Estimated by a model fitted to DFT

## bixbyite In2O3 (Ia-3), Na on In's site next to interstitial O
ML-estimated HSE06 results
binding energy evaluated at the host's own trapped hole's level: 1.63 eV

## crystalline InGaZnO4, with Ga and Zn ordered in rows, diffusing As interstitials carrying total charge +5
surrogate r2SCAN results
rate-limiting migration barrier: 1.96 eV

## monoclinic ZrO2 (P21/c), N substituting for O paired with the Zr vacancy
surrogate HSE06 results
remark: shallow levels aren't counted
transition level above valence band (+3/+1): 1.99 eV

## monoclinic HfO2, Si on Hf's site next to interstitial K
ML-HSE06 results
remark: shallow levels aren't counted
+1/0 thermodynamic level below the CBM: 1.16 eV

## HfSiO4 (I41/amd), substitutional Sb on the Hf site and Sr occupying one Hf site on neighbouring sites
ML-predicted HSE06 results
remark: shallow levels aren't counted
transition level above valence band (0/-1): 0.87 eV

## MgO (Fm-3m), manganese atom at an interstitial site next to a Mn_i interstitial
estimated HSE06 results
pair binding energy (Mn_i(0) + Mn_i(0) → Mn_i–Mn_i(0)): 0.79 eV

## diamond cubic Si (Fd-3m), one Cr atom in an interstitial position and Sb at a site normally held by Si side by side
ML-HSE06 results
complex binding energy for total charge +2: -0.36 eV

## θ-Al2O3, Be on Al's site next to Si on Al's site
ML-estimated HSE06 results
binding energy (positive if they attract) (Be_Al(0) + Si_Al(+1) → Be_Al–Si_Al(+1)): 0.05 eV

## GaN, complex of Mn incorporated on the Ga sublattice and interstitial vanadium
ML-HSE06 results
association energy (E$_F$ at midgap, isolated defects minus complex): 1.88 eV

## cubic GaAs, Se on As's site next to Ta on Ga's site
ML-estimated HSE06 results
remark: shallow levels aren't counted
thermodynamic charge transition level (+2/+1) from the valence band: 0.37 eV

## zinc-blende ZnTe, nearest-neighbor pair of a Be interstitial and a V_Zn vacancy
ML-estimated HSE06 results
binding energy (positive if they attract) (v_Zn(-2) + Be_i(+2) → v_Zn–Be_i(0)): 2.12 eV

## β-Si3N4 (P63/m), Ga on N's site next to interstitial H
ML-predicted HSE06 results
remark: shallow levels aren't counted
depth of the -2/-3 level below the CBM: 0.45 eV